Properties predicted by machine learning for materials that may not exist (not calculations):

- non-crystalline HfLaO$_{x}$N$_{y}$ (Hf:La = 87:13, O:N = 69:31): ML-r2SCAN with HSE06's shift (remark: a learned potential made the glass; this method failed a lab check) predicted E$_{Tauc}$ 3.61 eV